- ZrNB (20-21) (P-62m): ML-r²SCAN work function 3.22 eV
- MnTi2(AsO4)3 (R-3c): ML-HSE predicted band gap 1.68 eV
- Hf3P (510) (P42/n): ML-r²SCAN surface energy 2.12 J/m2
- BaThRh2O6 (Pmc21): ML-HSE predicted band gap 2.16 eV
- Sc2O3(100)/NiS(11-20): ML-r2SCAN+rVV10 (remark: this method failed a lab check) work of separation 1.14 J/m²
- Pt3PdTi2 (Cmmm): ML-r²SCAN shear modulus 94 GPa
- Sr3Lu4TiO10 (R3), at 300 K: ML-r²SCAN isotopically pure lattice thermal conductivity 2.76 W/(m K)
- Mg2CdBe2Te5 (I-4m2), (001) surface: ML-r²SCAN ionization potential 5.27 eV